Within ML-r2SCAN+U, MgFe(CO3)2 (P-1) (at 300 K) is found to have a median phonon scattering time for heat-carrying modes of 5 ps.

Al$_2$SrGeO$_3$N$_2$ (P2$_1$2$_1$2$_1$) (T/K = 300) was studied in ML-r²SCAN, where its median phonon scattering time for heat-carrying modes equals 4 ps.

BeCdTe$_2$ (I-42d) (T/K = 300) was studied in ML-r²SCAN, where its median phonon scattering time for heat-carrying modes equals 79 ps.

NiNa$_2$SiO$_4$ (Pnma) (T/K = 300) was studied in ML-r²SCAN, where its median phonon scattering time for heat-carrying modes equals 8 ps.

Zr$_2$Ba$_2$SeS$_5$ (Cm) (T/K = 300) was studied in ML-r2SCAN+rVV10, where its median phonon scattering time for heat-carrying modes equals 3.1 ps.

Pb$_2$Sn$_3$Ca$_8$Ba$_{12}$N$_{20}$ (P2$_1$) (T/K = 300) was studied in ML-r2SCAN+rVV10, where its median phonon scattering time for heat-carrying modes equals 8 ps.

Within ML-r2SCAN+U, WCrMnO$_6$ (P-1) (T/K = 300) is found to have a median phonon scattering time for heat-carrying modes of 14 ps.

LaCl3 (P63/m) (at 300 K) was studied in ML-r2SCAN+rVV10, where its median phonon scattering time for heat-carrying modes equals 8 ps.

Within ML-r2SCAN+U, NiV2O(PO4)2 (Pnma) (at 300 K) is found to have a median phonon scattering time for heat-carrying modes of 7 ps.

SeSbP (Pm) (T/K = 300) was studied in ML-r2SCAN+rVV10, where its median phonon scattering time for heat-carrying modes equals 9 ps.

BaSmPO (Fmm2) (T/K = 300) was studied in ML-r²SCAN, where its median phonon scattering time for heat-carrying modes equals 12 ps.

Within ML-r²SCAN, AmF$_3$ (P-3c1) (T/K = 300) is found to have a median phonon scattering time for heat-carrying modes of 5 ps.

PtBa$_2$F$_8$ (C2/m) (T/K = 300) was studied in ML-r²SCAN, where its median phonon scattering time for heat-carrying modes equals 5 ps.

Cd$_2$TlCs$_2$F$_7$ (I4/mmm) (T/K = 300) was studied in ML-r²SCAN, where its median phonon scattering time for heat-carrying modes equals 2.2 ps.

Within ML-r²SCAN, HfAgSe$_2$ (C2/m) (T/K = 300) is found to have a median phonon scattering time for heat-carrying modes of 4 ps.

LaKO$_2$ (R-3m) (T/K = 300) was studied in ML-r²SCAN, where its median phonon scattering time for heat-carrying modes equals 5 ps.